{"compound": "RhGa2CuS5", "space_group": "Cm", "system": "at 300 K", "method": "ML-r2SCAN+rVV10", "isotopically pure lattice thermal conductivity [W/m·K]": 12.4}
{"compound": "Pt8In7ZnK4", "space_group": "I4/mcm", "method": "ML-r2SCAN", "average linear thermal expansivity at room temperature [10⁻⁶/K]": 16.0}
{"compound": "Ca6Ni2Ag", "space_group": "Immm", "system": "neutral Ag vacancy, Ag-rich", "method": "ML-r2SCAN", "E_form [eV]": 0.83}
{"compound": "Mn3CrHf2", "space_group": "R-3m", "method": "ML-r2SCAN", "bulk modulus K [GPa]": 95}
{"compound": "As5Pt4Cu", "space_group": "P4/mmm", "method": "ML-r2SCAN", "bulk modulus K [GPa]": 141}
{"compound": "two-layer LaI2", "method": "ML-r2SCAN+rVV10", "remark": "this method failed a lab check", "W_sep [J/m²]": 0.211}
{"compound": "Al2ZnSiN4(001) surface", "space_group": "Pnma", "method": "ML-r2SCAN+rVV10", "ionization potential (IP) [eV]": 5.75}
{"compound": "trigonal Hf2N2S(0001)/trigonal BaMg2Sb2(0001) heterostructure", "method": "ML-r2SCAN+rVV10 with HSE06 band edges", "valence band offset (Hf2N2S relative to BaMg2Sb2) [eV]": -1.22}
{"compound": "HfS5", "space_group": "Cm", "method": "ML-r2SCAN+rVV10", "remark": "without LO-TO splitting", "top zone-centre optical mode [cm-1]": 527}
{"compound": "trigonal MgI2(0001)/orthorhombic Ba2ZnSb2(010) heterostructure", "method": "ML-r2SCAN+rVV10 with HSE06 band edges", "valence band offset (MgI2 relative to Ba2ZnSb2) [eV]": -3.71}
{"compound": "CuMgCr2Te4", "space_group": "I-42m", "method": "ML-r2SCAN+rVV10", "free-carrier plasma frequency [eV]": 1.86}
{"compound": "Mg3Pd2Ga2", "space_group": "R-3m", "method": "ML-r2SCAN", "estimated electronic band gap [eV]": 0.00}
{"compound": "Fe(110) deposited on scheelite-structured BaWO4(101)", "method": "ML-r2SCAN+rVV10", "remark": "this method failed a lab check", "ideal work of separation [J/m²]": 0.66}
{"compound": "Ir3Ge2", "space_group": "Cmcm", "method": "ML-r2SCAN", "formation enthalpy [eV per atom]": -0.15}
{"compound": "AgRaAsO", "space_group": "P4/nmm", "method": "ML-r2SCAN", "free-carrier plasma frequency [eV]": 3.34}
{"compound": "YAtBr2", "space_group": "C2/m", "method": "ML-r2SCAN", "bulk modulus K [GPa]": 8.2}
{"compound": "Y2Rh3Au", "space_group": "R-3m", "method": "ML-r2SCAN, quasi-harmonic to first order", "mean linear thermal expansion coefficient at room temperature from r2SCAN [10⁻⁶/K]": 10.3}
{"compound": "Ta2SrKAsO9", "space_group": "Cmcm", "system": "point defect La_Sr", "method": "ML-r2SCAN with HSE06 band edges", "remark": "further charges may be stable", "(0/1-) CTL above the VBM [eV]": 3.69}
{"compound": "amorphous Si22S18Te31Se29", "method": "ML-r2SCAN+D3", "remark": "a learned potential made the glass", "estimated gap without tail states [eV]": 1.55}
{"compound": "ZnGa8Hg3S16", "space_group": "Pmc21", "method": "ML-r2SCAN", "r2SCAN-BTE orientationally averaged lattice thermal conductivity at room temperature in the isotopically pure limit [W/m·K]": 1.68}
{"compound": "MoAc2SrO6", "space_group": "P2_1/c", "method": "ML-HSE06", "estimated electronic band gap [eV]": 1.76}
{"compound": "DyAgSe2", "space_group": "P212121", "method": "ML-r2SCANh", "electronic part of the relative permittivity (εel)": 7.21}
{"compound": "CdGe4N3(10-10) surface", "space_group": "P6_3/mmc", "method": "ML-LDA", "WF [eV]": 4.54}
{"compound": "amorphous Si95Mo5 oxynitride with 20% N", "method": "ML-r2SCAN+rVV10", "remark": "a learned potential made the glass", "energy of formation from the elements [eV per atom]": -2.48}
{"compound": "Mg3V6Ga13Ge5", "space_group": "P-42m", "method": "ML-r2SCAN", "free-carrier plasma frequency [eV]": 2.02}
{"compound": "ScGa3/AlGaN2(000-1) contact", "method": "ML-r2SCAN with HSE06 band edges", "remark": "this method failed a lab check", "Schottky barrier height for electrons [eV]": 1.86}
{"compound": "GeO2(110) [I-42d] covered by rutile IrO2(110)", "method": "ML-r2SCAN+rVV10 with HSE06 band edges", "remark": "this method failed a lab check", "Schottky barrier height for electrons [eV]": 2.58}
{"compound": "largely disordered HfSr/a-HfO2", "method": "ML-r2SCAN", "remark": "a learned potential made the glass; this method failed a lab check", "effective work function of the metal on the dielectric [eV]": 3.30}
{"compound": "Ti(0001) deposited on Si-terminated A15-structured Mo3Si(110)", "method": "ML-r2SCAN+rVV10", "remark": "this method failed a lab check", "ideal work of separation [J/m²]": 4.63}
{"compound": "Pd3AgO6", "space_group": "Cmmm", "method": "ML-r2SCAN", "bulk modulus K [GPa]": 194}
{"compound": "AlN", "space_group": "P63mc", "system": "Au on Al's site", "method": "an ML model of the study of a defect (r2SCAN, against HSE06's band edges, with one trapped carrier's self-interaction removed)", "remark": "further charges may be stable", "E_form (mid-gap Fermi level, growth conditions favoring the defect) [eV]": 6.21}
{"compound": "ZrHfSi", "space_group": "P2_12_12_1", "method": "ML-r2SCAN", "resistivity ρ at 300 K [μΩ cm]": 48}